Estimated by a model fitted to DFT

zinc-blende SiGe [F-43m], complex of an extra, interstitial H atom and a Ni interstitial, an ordered alloy | estimated HSE06 | binding energy (positive if they attract) (between neutral defects): 0.74 eV
zinc-blende InP [F-43m], Li on the In sublattice next to substitutional Zn on the In site | estimated HSE06 | binding energy (positive if they attract) (Fermi level at the valence band's top): 0.53 eV
tetragonal SrTiO3 [I4/mcm], substitutional Cd on the Ti site and a single Ti vacancy side by side | ML-HSE06 | binding energy of the -6 complex: -0.46 eV
beta-Ga2O3 [C2/m], Li_Ga-W_Ga pair | ML-estimated HSE06 | energy released by the reaction Li_Ga(-2) + W_Ga(+3) → Li_Ga–W_Ga(+1): 2.78 eV
bixbyite In2O3, Ag_In substitution paired with a missing In atom | ML-HSE06 | complex binding energy, Ag_In(-1) + v_In(0) → Ag_In–v_In(-1): 1.21 eV
4H-SiC, Cl on C's site next to interstitial Ni | ML-estimated HSE06 | neutral binding energy: 1.09 eV
hexagonal GaN, interstitial C next to interstitial Na | estimated HSE06 | association energy for C_i(+2) + Na_i(+1) → C_i–Na_i(+3): -0.66 eV
monoclinic HfO2, Br in place of one O atom paired with a Ti_Hf substitution | surrogate HSE06 | complex binding energy for total charge +1: 0.67 eV
anatase (TiO2), C substitutional on O complexed with a vanadium interstitial | ML-predicted DFT-HSE06 | binding energy Eb (C(O) (q = +5) + vanadium(i) (q = +3) → (C(O)-vanadium(i)) (q = +8), positive if bound): -1.03 eV
zinc-blende ZnSe, Cd on Zn's site next to Zr on Zn's site | estimated HSE06 | binding energy, neutral complex from neutral partners: 0.12 eV
quartz (SiO2) [P3221], single Zr atom replacing Si next to a single Ba atom replacing Si | ML-estimated HSE06 | binding energy evaluated at the conduction band's bottom: -0.05 eV
CaF2 [Fm-3m], Ba at a Ca site paired with substitutional Si on the Ca sublattice | ML-HSE06 | neutral binding energy: 0.36 eV
2H-WSe2, B on W's site next to B on W's site | surrogate HSE06 | association energy for B_W(-2) + B_W(-1) → B_W–B_W(-3): -0.43 eV
CuAu-I ordered InGaAs2 [P-4m2], Cu at an In site next to Si at an In site, an ordered alloy | ML-HSE06 | binding energy with the Fermi level at mid-gap: 0.53 eV
corundum (Al2O3), magnesium in place of one aluminum atom next to molybdenum at an aluminum site | ML-HSE06 | binding energy of the +2 complex: 1.38 eV
InGaZnO4 [P2/m], 1NN complex of Al occupying one Ga site with the Be-on-In substitution, an ordered alloy | ML-estimated HSE06 | charge-neutral pair binding energy: 0.03 eV